Surrogate-model predictions for materials that may not exist (not calculations)

Compound, Symmetry, System, Functional, Remark, Result
"CdxMg1−xS (x = 0.375)/Si interface, strained to Si (001)", -, -, ML-HSE06 + spin-orbit coupling, this method failed a lab check, electron barrier from the first layer into the second -0.12 eV
Bi2O3 (bismuth oxide), "P-3m1, trigonal", Pb on the Bi site (PbBi), ML-r²SCAN with HSE06 band edges, further charges may be stable, transition level above valence band (0/-1) 0.49 eV
InZr3N5, "P6_3/mmc, hexagonal", -, ML-r²SCAN, -, electron effective mass 0.54 m_e
amorphous Si56B44 oxynitride with 6% N, -, -, ML-r²SCAN with HSE06's shift, a learned potential made the glass; this method failed a lab check, estimated Tauc gap 6.80 eV